{"compound": "silicon aluminum yttrium oxide glass (Si0.61Al0.27Y0.12O1.805)", "method": "an ML model of a learned potential", "density [g/cm³]": 2.68}